Rough figures, taken from calculations and perturbed at random.

Here the conduction band offset of PtSeTe with respect to Mo0.75W0.25Se2 for a PtSeTe/Mo0.75W0.25Se2 van der Waals heterostructure is given by approximate r2SCAN+rVV10 with HSE06 band edges as about 0.48 eV.
Within approximate r2SCAN+rVV10 with HSE06 band edges, the conduction band offset of PtSe2 with respect to ZrNI for a PtSe2/ZrNI van der Waals heterostructure comes to about -0.11 eV.
The conduction band offset of PtSTe with respect to Mo0.75W0.25Se2 obtained with approximate r2SCAN+rVV10 with HSE06 band edges for a PtSTe/Mo0.75W0.25Se2 van der Waals heterostructure is about -0.08 eV.
With exchange and correlation described by approximate r2SCAN+rVV10 with HSE06 band edges, the conduction band offset of In2Se3-tet with respect to PtSTe for an In2Se3-tet/PtSTe van der Waals heterostructure is about -0.1 eV.
When a ZrSeS/HfSSe van der Waals heterostructure is treated with approximate r2SCAN+rVV10 with HSE06 band edges, the conduction band offset of ZrSeS with respect to HfSSe is about 0.0 eV.
The approximate r2SCAN+rVV10 with HSE06 band edges data give the conduction band offset of MoSe2 with respect to PbFI for a MoSe2/PbFI van der Waals heterostructure as 0.5 eV.
For a PtSeTe/HfSeS van der Waals heterostructure (remark: unreliable, as it has next to no gap), we find the approximate r2SCAN+rVV10 with HSE06 band edges conduction band offset of PtSeTe with respect to HfSeS to be 1.34 eV.
As for SnS on SnS2 (remark: unreliable, as it has next to no gap), the conduction band offset of SnS with respect to SnS2 with approximate r2SCAN+rVV10 with HSE06 band edges comes out at about 1.5 eV.
With approximate r2SCAN+rVV10 with HSE06 band edges, the conduction band offset of Mo0.25W0.75Te2 with respect to In2Se3-oct for a Mo0.25W0.75Te2/In2Se3-oct van der Waals heterostructure (remark: unreliable, as it has next to no gap) is 1.25 eV.
If you need the conduction band offset of BiOCl with respect to InSe for a BiOCl/InSe van der Waals heterostructure, approximate r2SCAN+rVV10 with HSE06 band edges gives -0.4 eV.
The approximate r2SCAN+rVV10 with HSE06 band edges data give the conduction band offset of Bi2Se3 with respect to GaS for Bi2Se3 on GaS as about -1.80 eV.
In the case of a BiTeBr/Sb2Te3 van der Waals heterostructure (remark: unreliable, as it has next to no gap), the conduction band offset of BiTeBr with respect to Sb2Te3 from approximate r2SCAN+rVV10 with HSE06 band edges is about -0.44 eV.
